All results below come from a machine-learned surrogate that estimates what the named method would give; none is a calculation or measurement. Some random noise has been added.

In ML-predicted HSE06, the pair binding energy associated with the nearest-neighbour configuration of an interstitial Hf atom and an extra Ni atom between lattice sites in SiGe (remark: all defects neutral) is 0.8 eV.
The predicted pairing energy (isolated neutral defects minus neutral pair, positive if bound) for Cl occupying one Ge site immediately neighbouring an extra Ta atom between lattice sites in Ge (Fd-3m), using ML-predicted HSE06, is about 2.23 eV.
The ML-predicted HSE06 data give the incremental interstitial binding energy for the defect in germanium made by adding a single Fe interstitial to a cluster of four Sb substituted next to a vacancy (remark: all defects neutral) as 2.2 eV.
System: a pair of adjacent defects in SiGe comprising the In-on-Si substitution and an extra Zr atom between lattice sites (remark: all defects neutral); functional: ML-predicted HSE06; binding energy: 1.5 eV.
ML-predicted HSE06 | silicon containing Ge at a site normally held by Si and a single vanadium interstitial as nearest neighbours | pair binding energy (neutral charge states, negative if unbound) | 0.16 eV
Based on ML-predicted HSE06, the trap binding energy (last interstitial only, all species neutral, positive if trapped) for a single O interstitial attached to a cluster of three S substituted next to a vacancy in germanium is estimated at about 1.15 eV.
For a pair of adjacent defects in SiGe comprising the N_Si substitutional defect and the Bi_Si substitutional defect, the pair stabilization energy (energy saved by combining two neutral defects into a neutral complex) at the ML-predicted HSE06 level of theory is about 1.0 eV.
Using ML-predicted HSE06, we find that the neutral binding energy (referenced to the two isolated neutral defects, positive if pairing is favoured) for Ge occupying one Si site and interstitial W on neighbouring sites in silicon is 0.2 eV.
For the interstitial trapping energy of a vacancy whose nearest neighbours include one S in silicon with an interstitial N atom attached (remark: all defects neutral), ML-predicted HSE06 yields 4.1 eV.
Based on ML-predicted HSE06, the interstitial trapping energy (energy before capture minus energy after, neutral charge states throughout) for the defect in silicon made by adding interstitial N to the vacancy-dopant cluster Sb4V is estimated at 0.9 eV.
Method: ML-predicted HSE06; property: defect binding energy (pair and separate parts all uncharged, positive means bound); structure: one S atom in an interstitial position directly beside one Ta atom in an interstitial position in Ge; value: 1.2 eV.
